Estimates, from a fitted model

Each compound, then its ML-estimated fundamental band gap [electron volts]
PrNa3Si2O7: 5.56
CuTbSrSe3: 2.01
Hf0.85Mg0.15Se2: 1.18
Na2PtN4O8 [Pna21]: 2.40
Cs2SeI6: 1.30
BiAsS4: 1.49
Ag2BaSiSe4: 1.79
In2Hg0.9Ba0.1S4 [Fd-3m]: 1.82
Ga0.64Cu0.68Sn0.3465Ge0.0035S2: 1.63
KZr1.3W0.7O6: 3.65
Zn0.96Hg0.04Te: 2.00
Pt3InCs6I21: 1.26
KDyTe2O8: 3.17
Dy2Ir0.5Hf1.5O7: 2.02
Zn0.97Hg0.03Se: 2.38
Na10Sb4As2Se12S7: 1.88